At the ML-HSE06 with spin–orbit coupling level, Si0.8125Ge0.1875/Si on Si0.25Ge0.75(001) (remark: this method failed a lab check) shows a ΔEv (Si0.8125Ge0.1875 relative to Si) of 0.09 eV. According to ML-HSE06 with spin–orbit coupling, In0.25Al0.5Ga0.25Sb/Al0.5Ga0.5As0.25Sb0.75 on InP(110) (remark: this method failed a lab check) has a ΔEv (In0.25Al0.5Ga0.25Sb relative to Al0.5Ga0.5As0.25Sb0.75) of 0.34 eV. At the ML-HSE06 with spin–orbit coupling level, CdSe/Zn0.75Cd0.25Se0.25Te0.75 on CdSe0.875Te0.125(001) (remark: this method failed a lab check) shows a ΔEv (CdSe relative to Zn0.75Cd0.25Se0.25Te0.75) of -0.64 eV. At the ML-HSE06 with spin–orbit coupling level, In0.6875Al0.1875Ga0.125As0.6875P0.3125/Al0.625Ga0.375As0.625Sb0.375 on InP(001) (remark: this method failed a lab check) shows a ΔEv (In0.6875Al0.1875Ga0.125As0.6875P0.3125 relative to Al0.625Ga0.375As0.625Sb0.375) of -0.29 eV. According to ML-HSE06 with spin–orbit coupling, In0.5625Al0.4375As0.3125P0.6875/AlAs0.3125Sb0.6875 on In0.49Ga0.51As(110) (remark: this method failed a lab check) has a ΔEv (In0.5625Al0.4375As0.3125P0.6875 relative to AlAs0.3125Sb0.6875) of -0.72 eV. At the ML-HSE06 with spin–orbit coupling level, InxAl1−xAs (x = 0.8125)/Ge on GaAs(001) (remark: this method failed a lab check) shows a ΔEv (In0.8125Al0.1875As relative to Ge) of -0.38 eV. According to ML-HSE06 with spin–orbit coupling, GaAs1−xSbx (x = 0.0625)/InxGa1−xP (x = 0.375) on Si0.75Ge0.25(110) (remark: this method failed a lab check) has a ΔEv (GaAs0.9375Sb0.0625 relative to In0.375Ga0.625P) of 0.64 eV. At the ML-HSE06 with spin–orbit coupling level, HgxCd1−xTe (x = 0.0625)/In0.1875Al0.6875Ga0.125Sb on In0.5Al0.5Sb(110) (remark: this method failed a lab check) shows a ΔEv (Hg0.0625Cd0.9375Te relative to In0.1875Al0.6875Ga0.125Sb) of -0.37 eV. According to ML-HSE06 with spin–orbit coupling, InAs/In0.1875Al0.75Ga0.0625As on InP(001) (remark: this method failed a lab check) has a ΔEv (InAs relative to In0.1875Al0.75Ga0.0625As) of 0.44 eV. At the ML-HSE06 with spin–orbit coupling level, C1−xGex (x = 0.1875)/Si0.78125Ge0.125Sn0.09375 on Ge(001) (remark: this method failed a lab check) shows a ΔEv (C0.8125Ge0.1875 relative to Si0.78125Ge0.125Sn0.09375) of -0.45 eV. According to ML-HSE06 with spin–orbit coupling, MgS1−xTex (x = 0.6875)/CdSe1−xTex (x = 0.5) on GaSb(001) (remark: this method failed a lab check) has a ΔEv (MgS0.3125Te0.6875 relative to CdSe0.5Te0.5) of -0.44 eV. According to ML-HSE06 with spin–orbit coupling, In0.4375Al0.5625As0.4375P0.5625/In0.625Al0.375P on GaAs(001) (remark: this method failed a lab check) has a ΔEv (In0.4375Al0.5625As0.4375P0.5625 relative to In0.625Al0.375P) of 0.14 eV. At the ML-HSE06 with spin–orbit coupling level, In0.5Al0.5As0.25P0.75/ZnS1−xSex (x = 0.75) on Si(001) (remark: this method failed a lab check) shows a ΔEv (In0.5Al0.5As0.25P0.75 relative to ZnS0.25Se0.75) of 0.55 eV. At the ML-HSE06 with spin–orbit coupling level, InxGa1−xAs (x = 0.5625)/Al0.75Ga0.25As0.25Sb0.75 on InSb(001) (remark: this method failed a lab check) shows a ΔEv (In0.5625Ga0.4375As relative to Al0.75Ga0.25As0.25Sb0.75) of 0.06 eV. At the ML-HSE06 with spin–orbit coupling level, Si0.75Ge0.15625Sn0.09375/Si0.96875Ge0.03125 on In0.625Ga0.375P(110) (remark: this method failed a lab check) shows a ΔEv (Si0.75Ge0.15625Sn0.09375 relative to Si0.96875Ge0.03125) of 0.18 eV. According to ML-HSE06 with spin–orbit coupling, Zn0.625Cd0.375Se0.875Te0.125/ZnTe on InAs(110) (remark: this method failed a lab check) has a ΔEv (Zn0.625Cd0.375Se0.875Te0.125 relative to ZnTe) of -0.54 eV.